Surrogate-model predictions

At the surrogate r2SCAN+rVV10 level, MnPd(101) grown on TiAl₃(112) shows an interfacial work of separation of 3.2 J/m².
According to surrogate r2SCAN+rVV10, Zr₃Te(100) grown on NaHoS₂(10-14) (remark: this method failed a lab check: work of separation) has an interfacial work of separation of 1.3 J/m².
According to surrogate r2SCAN+rVV10, TaO₂(101) grown on FeRh(110) has an interfacial work of separation of 2.2 J/m².
According to surrogate r2SCAN+rVV10, Yb(100) grown on MgAg(110) has an interfacial work of separation of 1.7 J/m².
At the surrogate r2SCAN+rVV10 level, R-3m SrSn2As2(0001) on P6/mmm BaAg5(10-10) shows an interfacial work of separation of 0.9 J/m².
According to surrogate r2SCAN+rVV10, Pm-3m AuZn(110) on F-43m SiC(100) (remark: this method failed a lab check: work of separation) has an interfacial work of separation of 3.6 J/m².
At the surrogate r2SCAN+rVV10 level, Au(110) grown on BaH₂(001) (remark: this method failed a lab check: work of separation) shows an interfacial work of separation of 1.4 J/m².
According to surrogate r2SCAN+rVV10, P63/mmc Zr(10-11) on P63/mmc Mg(10-10) has an interfacial work of separation of 2.2 J/m².